Estimates for ideal, clean interfaces

Q: What does ML-r2SCAN+rVV10 give for ScGe(001) deposited on Ti(0001)?
A: The work of separation is 3.17 J/m².

Q: What does ML-r2SCAN+rVV10 give for SiS2(010) deposited on Cu2ZnSnS4(001)?
A: The work of separation is 0.4 J/m².

Q: What does ML-r2SCAN+rVV10 give for TiB2(10-12) deposited on Cu(110)?
A: The work of separation is 3.61 J/m².

Q: What does ML-r2SCAN+rVV10 give for Ti3AlC(111) deposited on NbAs(001)?
A: The work of separation is 4.63 J/m².

Task: estimate the ML-r2SCAN+rVV10 result for Pm-3m LaSn3(111) on Pm-3m MgAg(111).
Answer: work of separation 1.63 J/m²

Task: estimate the ML-r2SCAN+rVV10 result for C2/m As2Te3(001) on I-42m Ag2ZnSnS4(001).
Answer: work of separation 0.48 J/m²

Q: What does ML-r2SCAN+rVV10 give for PtGe2(110) deposited on MoO3(100) (remark: this method failed a lab check: work of separation)?
A: The work of separation is 0.58 J/m².

Q: What does ML-r2SCAN+rVV10 give for a film of Zr(0001) on TiAl-terminated Ti3AlC(111) (remark: this method has passed no lab check, and failed one on pairs that react)?
A: The work of separation is 3.82 J/m².